Surrogate-model predictions

Within ML-estimated r²SCAN+rVV10, cubic TmTl(111) deposited on hexagonal Tc(0001) is found to have a work of separation of 3.04 J/m².

orthorhombic Cu$_{3}$AsS$_{4}$(010) deposited on cubic ZrO$_{2}$(111) was studied in ML-estimated r²SCAN+rVV10, where its work of separation equals 0.66 J/m².

Within ML-estimated r²SCAN+rVV10, orthorhombic Ti$_{3}$B$_{4}$(001) deposited on hexagonal Hf(10-10) is found to have a work of separation of 3.58 J/m².

orthorhombic PtGe(001) deposited on orthorhombic ZrGe$_{2}$(010) was studied in ML-estimated r²SCAN+rVV10, where its work of separation equals 2.45 J/m².

Pm-3m CuAu3(111) on Pnna BiNbO4(010) was studied in ML-estimated r²SCAN+rVV10 (remark: this method failed a lab check: work of separation), where its work of separation equals 0.54 J/m².

P42/nmc HfO2(100) on P-3m1 MgBe2N2(0001) was studied in ML-estimated r²SCAN+rVV10, where its work of separation equals 1.74 J/m².

cubic LuPd(100) deposited on monoclinic CuAl(10-1) was studied in ML-estimated r²SCAN+rVV10, where its work of separation equals 3.08 J/m².

Within ML-estimated r²SCAN+rVV10, tetragonal NbAs(001) deposited on cubic Pd(110) is found to have a work of separation of 4.53 J/m².

Within ML-estimated r²SCAN+rVV10, Cmcm LaRh(010) on I4/mmm SrGa4(101) is found to have a work of separation of 2.03 J/m².

I4/mmm NbPd3(001) on Fm-3m LiF(100) was studied in ML-estimated r²SCAN+rVV10 (remark: this method failed a lab check: work of separation), where its work of separation equals 0.86 J/m².

tetragonal CoSn$_{2}$(101) deposited on orthorhombic NiSi(001) was studied in ML-estimated r²SCAN+rVV10, where its work of separation equals 1.92 J/m².

rhombohedral Al$_{2}$O$_{3}$(01-12) deposited on rhombohedral RhF$_{3}$(01-12) was studied in ML-estimated r²SCAN+rVV10, where its work of separation equals 1.84 J/m².

Within ML-estimated r²SCAN+rVV10, R-3m CaUO4(01-12) on I-4 ZnAl2Te4(100) is found to have a work of separation of 0.16 J/m².

Within ML-estimated r²SCAN+rVV10, R-3m CdCl2(0001) on P2/c LuTaO4(010) is found to have a work of separation of 0.27 J/m².

cubic Ni(111) deposited on W(111) [Pm-3n] was studied in ML-estimated r²SCAN+rVV10, where its work of separation equals 4.9 J/m².

Within ML-estimated r²SCAN+rVV10, SiO$_{2}$(101) [P4$_{1}$2$_{1}$2] deposited on rhombohedral B(10-11) is found to have a work of separation of 2.56 J/m².

Within ML-estimated r²SCAN+rVV10, P63/mmc Sr(10-10) on P21/m TaSe3(10-2) is found to have a work of separation of 2.03 J/m².

Within ML-estimated r²SCAN+rVV10, orthorhombic PtGe$_{2}$(101) deposited on cubic NdSb(100) is found to have a work of separation of 1.68 J/m².

Within ML-estimated r²SCAN+rVV10, hexagonal Lu(0001) deposited on tetragonal Ti$_{5}$Te$_{4}$(110) is found to have a work of separation of 1.97 J/m².

hexagonal NbSe$_{2}$(0001) deposited on monoclinic BaBiO$_{3}$(001) was studied in ML-estimated r²SCAN+rVV10 (remark: this method failed a lab check: work of separation), where its work of separation equals 0.45 J/m².

orthorhombic NiSb$_{2}$(010) deposited on rhombohedral RbNdS$_{2}$(10-14) was studied in ML-estimated r²SCAN+rVV10 (remark: this method failed a lab check: work of separation), where its work of separation equals 0.41 J/m².

P6/mmm AlB2(0001) on Fm-3m Cu(110) was studied in ML-estimated r²SCAN+rVV10, where its work of separation equals 3.26 J/m².

Pb(001) on Ta-ended Ta2AlC(0001) (211 MAX structure) was studied in ML-estimated r²SCAN+rVV10 (remark: this method has passed no lab check, and failed one on pairs that react), where its work of separation equals 2.55 J/m².

tetragonal VNi$_{3}$(001) deposited on cubic HfN(100) was studied in ML-estimated r²SCAN+rVV10, where its work of separation equals 3.29 J/m².

P63/mmc PdTe(10-10) on P-421m BaS3(100) was studied in ML-estimated r²SCAN+rVV10 (remark: this method failed a lab check: work of separation), where its work of separation equals 0.38 J/m².

Within ML-estimated r²SCAN+rVV10, cubic ZrRu(110) deposited on TiO$_{2}$(100) [P4$_{2}$/mnm] (remark: this method failed a lab check: work of separation) is found to have a work of separation of 2.02 J/m².

cubic TaC(100) deposited on cubic ScNiBi(110) was studied in ML-estimated r²SCAN+rVV10 (remark: this method failed a lab check: work of separation), where its work of separation equals 1.63 J/m².

cubic ZnSe(111)B deposited on cubic SrF$_{2}$(111) was studied in ML-estimated r²SCAN+rVV10, where its work of separation equals 0.57 J/m².

P42/mnm Bi2MgO6(110) on R-3c AlF3(10-14) was studied in ML-estimated r²SCAN+rVV10, where its work of separation equals 1.32 J/m².

orthorhombic BaAu$_{2}$P$_{4}$(001) deposited on tetragonal SrAu$_{2}$O$_{4}$(112) was studied in ML-estimated r²SCAN+rVV10, where its work of separation equals 2.22 J/m².

Within ML-estimated r²SCAN+rVV10, monoclinic Ta$_{2}$Te$_{3}$(20-1) deposited on cubic LiCl(100) (remark: this method failed a lab check: work of separation) is found to have a work of separation of 0.2 J/m².

tetragonal ZrS(001) deposited on cubic Ag(111) was studied in ML-estimated r²SCAN+rVV10, where its work of separation equals 0.94 J/m².